ML-r2SCAN predicts that Pd1 Pr1 Sr1 [P-62m, #189] has a modulus of rigidity of 13.8 GPa.
ML-r2SCAN predicts that Nd12 Si20 Zr5 [Pma2, #28] has a modulus of rigidity of 62 GPa.
ML-r2SCAN predicts that Al1 Ba3 Cu6 O24 Se6 [P2$_{1}$/c, #14] has a modulus of rigidity of 28.3 GPa.
ML-r2SCAN gives ZnAuF3 [P-1] a modulus of rigidity of 16.8 GPa.
ML-r2SCAN+rVV10 gives Cr12 Cu3 Sb2 Se3 Te9 [P-1, #2] a modulus of rigidity of 27.6 GPa.
ML-r2SCAN+rVV10 gives Ba6 Cu5 Hf5 S15 Se10 Sr4 [Cmc2$_{1}$, #36] a modulus of rigidity of 26.3 GPa.
ML-r2SCAN predicts that Ba3Si3C [P1] has a modulus of rigidity of 19.1 GPa.
ML-r2SCAN+rVV10 predicts that Na7Cd2NiH9O11 [P4/nmm] has a modulus of rigidity of 23.1 GPa.
ML-r2SCAN+U+rVV10 gives Cl6 K3 Ti1 [P2$_{1}$/c, #14] a modulus of rigidity of 9.4 GPa.
ML-r2SCAN predicts that F1 O3 Sr1 V1 [P-62m, #189] has a modulus of rigidity of 34.9 GPa.
ML-r2SCAN gives O12 P2 Sn3 W1 [P1, #1] a modulus of rigidity of 23.3 GPa.
ML-r2SCAN+rVV10 predicts that Ag4 Br3 Cl4 Gd1 [P6$_{3}$mc, #186] has a modulus of rigidity of 6.5 GPa.